Approximate values: calculated results with some random noise added.

The migration barrier in all three dimensions that approximate hybrid DFT (HSE06) assigns to Cu migration by the interstitial mechanism in MgO (Fm-3m, rock-salt, charge +1) is 0.84 eV.
The approximate HSE06+SOC barrier height for electrons going from the first layer to the second layer for In0.0625Al0.6875Ga0.25Sb/In0.1875Al0.8125Sb on InP0.5625Sb0.4375(001) is 0.12 eV.
System: an antimonene/MoS2 heterobilayer; functional: approximate r2SCAN+rVV10 with HSE06 band edges; barrier height for electrons going from the bottom layer to the top layer: 0.54 eV.
Next is sample 3 of the Si0.5Ge0.5/amorphous Ti0.62(Si,Ge)0.38 junction with Si replaced by As at site 1 of plane 1 (neighbour shell of 3 Ti, 2 Ge and 1 Si), where approximate r2SCAN (VASP, relaxed) puts the ΔΦ_Bn at 0.0 eV.
Density functional theory with approximate hybrid DFT (HSE06) puts the binding energy (neutral pair from neutral constituents, > 0 is attractive) for Fe on Ga's site next to a vacancy of N in wurtzite GaN (P63mc) at about 1.1 eV.
Note on an AlGaP (Al content 68.75%)/GaAs heterostructure on AlAs0.4375P0.5625(001): barrier height for holes going from the first layer to the second layer with approximate HSE06+SOC is about -0.89 eV.
When interstitial H at the Si0.5Ge0.5/Si(001) interface (areal density 1.69 × 10¹⁴ cm⁻²) (remark: the alloy is an ordered stand-in) is treated with approximate hybrid DFT (HSE06), the dopant energy at the interface relative to that in bulk Si0.5Ge0.5 is about -0.12 eV.
At the approximate r2SCAN+rVV10 level, the W_sep for Immm Nb3B4(001) on a P4/nmm LaSF(001) substrate (remark: this method failed a lab check: work of separation) is 1.97 J/m^2.
Within approximate DFT (r2SCAN), the unrelaxed work of separation for NiPt on a-SiO2 (remark: a learned potential made the glass) comes to 0.46 J/m^2.
Approximate r2SCAN+rVV10 with HSE06 band edges | a WTeSe/MgAl2Se4 heterobilayer | barrier height for electrons going from the bottom layer to the top layer | -0.51 eV
What does approximate r2SCAN+rVV10 give for the W_sep of P4_2/mnm TaO2(100) on a P6/mmm SrAg5(0001) substrate? 1.3 J/m^2.
As for interstitial molybdenum diffusion in cuprite red copper oxide (Pn-3m, charge state +2) (remark: The search reached its limit of time before it had tried every likely hop, so a lower path is likelier than usual), the migration barrier in all three dimensions with approximate hybrid DFT (HSE06) comes out at 1.11 eV.
This section concerns an oxygen-on-sulfur substitution complexed with a titanium-on-molybdenum substitution (O_{S}–Ti_{Mo}) in 2H-moly disulfide, whose binding energy ((O_{S}–Ti_{Mo})[2-] from O_{S}[0] + Ti_{Mo}[2-], > 0 is attractive) in approximate DFT (r2SCAN) is about 0.59 eV.
Based on approximate DFT (r2SCAN), the energy to move the dopant from the silicon interior to the Si0.75Ge0.25 interior for interstitial Li at the Si0.75Ge0.25/Si(110) interface (areal density 1.19 × 10¹⁴ cm⁻²) (remark: the alloy is an ordered stand-in) is estimated at about -0.12 eV.
Density functional theory with approximate DFT (r2SCAN) puts the segregation energy from bulk Ge for the Ge/Si(001) heterojunction with Sb on an interfacial Ge or Si site (areal density 0.84 × 10¹⁴ cm⁻²) at -0.09 eV.
As for S_Ge at the GaAs/Ge(110) heterointerface (areal density 1.46 × 10¹⁴ cm⁻²) (remark: another sort of site lies lower), the segregation energy from bulk Ge with approximate DFT (r2SCAN) comes out at about -0.50 eV.
For the segregation energy from bulk Ge of the Ge/Si0.25Ge0.75(001) heterojunction with an interfacial Ge or Si atom replaced by Al (areal density 1.59 × 10¹⁴ cm⁻²) (remark: the alloy is an ordered stand-in), approximate DFT (r2SCAN) yields 0.04 eV.
We report the approximate hybrid DFT (HSE06) binding energy (E_F at midgap, > 0 is attractive) for substitutional aluminum complexed with substitutional boron (Al_{Ge}–B_{Ge}) in α-germanium as 0.2 eV.
